A fitted model's guesses for real and hypothetical materials (not calculations).

We ran ML-r²SCAN on the (110) surface of Li6LaGdNb2O9 (P1) and found that its ionization energy is 2.31 eV.

We ran ML-r2SCAN+rVV10 on a (100) slab of cubic La4SnSe8 (No. 216) and found that its ionization energy is 5.30 eV.

We ran ML-r²SCAN on the (101) surface of Nb4Cd3TePtS6 (I-42m) and found that its ionization energy is 4.67 eV.

We ran ML-r²SCAN on a (021) slab of orthorhombic MgV2O6 (No. 62) and found that its ionization energy is 8.16 eV.

We ran ML-r²SCAN on a (100) slab of tetragonal ZrFeO4 (No. 109) and found that its ionization energy is 6.82 eV.

When the (10-1) surface of KPuCl6 (C2/m) is calculated with ML-r2SCAN+rVV10, the ionization energy is 7.74 eV.

We ran ML-r2SCAN+rVV10 on a (013) slab of orthorhombic CsRbGdLuO4 (No. 51) and found that its ionization energy is 3.19 eV.

We ran ML-r²SCAN on a (0001) slab of trigonal K3NaGe2F8 (No. 164) and found that its ionization energy is 5.23 eV.

We ran ML-r2SCAN+D4 on a (0001) slab of trigonal AlGa2Br2ClO3 (No. 164) and found that its ionization energy is 7.33 eV.

We ran ML-r²SCAN on a (01-12) slab of rhombohedral Sr3Rh2O9 (No. 167) and found that its ionization energy is 6.11 eV.

When a (100) slab of orthorhombic La3NSe3 (No. 62) is calculated with ML-r2SCAN+D4, the ionization energy is 4.97 eV.

We ran ML-r²SCAN on a (11-20) slab of hexagonal CdScAsF2 (No. 186) and found that its ionization energy is 4.73 eV.

When a (110) slab of orthorhombic Ag2CdSiS4 (No. 33) is calculated with ML-r2SCAN+rVV10, the ionization energy is 5.85 eV.

We ran ML-r²SCAN on a (32-1) slab of monoclinic RbH2PO3S (No. 8) and found that its ionization energy is 5.97 eV.

When the (10-10) surface of Y3Be3N5 (P63/mmc) is calculated with ML-r²SCAN, the ionization energy is 3.48 eV.

When a (010) slab of orthorhombic MgAl2SiAs4 (No. 31) is calculated with ML-r2SCAN+rVV10, the ionization energy is 5.47 eV.

We ran ML-r²SCAN on the (001) surface of SnS2 (P-4m2) and found that its ionization energy is 6.65 eV.

When a (101) slab of monoclinic Li2Tl2US4 (No. 12) is calculated with ML-r²SCAN, the ionization energy is 4.05 eV.

When the (112) surface of GaBSb2 (P-4m2) is calculated with ML-r²SCAN, the ionization energy is 4.67 eV.

When a (211) slab of tetragonal LiTaO3 (No. 127) is calculated with ML-r²SCAN, the ionization energy is 7.20 eV.

When a (210) slab of cubic GeO (No. 216) is calculated with ML-r²SCAN, the ionization energy is 5.17 eV.

We ran ML-r²SCAN on a (100) slab of triclinic DySeO4Br (No. 2) (remark: 4f levels left out) and found that its ionization energy is 8.02 eV.

When a (111) slab of tetragonal Y2Pd2O5 (No. 84) is calculated with ML-r²SCAN, the ionization energy is 5.04 eV.

When a (001) slab of monoclinic AgZnGaSe3 (No. 8) is calculated with ML-r2SCAN+rVV10, the ionization energy is 5.50 eV.

When a (210) slab of tetragonal BaZnTiSe4 (No. 125) is calculated with ML-r2SCAN+rVV10, the ionization energy is 5.66 eV.

We ran ML-r²SCAN on the (102) surface of Al2Si2O7 (P43212) and found that its ionization energy is 7.43 eV.

When a (010) slab of orthorhombic Cd4MgS5 (No. 36) is calculated with ML-r²SCAN, the ionization energy is 6.43 eV.

When the (100) surface of Li4NiSbO6 (C2) is calculated with ML-r2SCAN+U, the ionization energy is 5.60 eV.

We ran ML-r²SCAN on the (310) surface of NH4HF2 (Ibam) and found that its ionization energy is 8.37 eV.

When a (0001) slab of hexagonal GaAsO3 (No. 182) is calculated with ML-r²SCAN, the ionization energy is 6.19 eV.

We ran ML-r²SCAN on the (10-4) surface of Tb8O9Te3 (P-1) (remark: 4f levels left out) and found that its ionization energy is 4.32 eV.

When a (010) slab of orthorhombic CuInSb2S5 (No. 36) is calculated with ML-r2SCAN+rVV10, the ionization energy is 5.42 eV.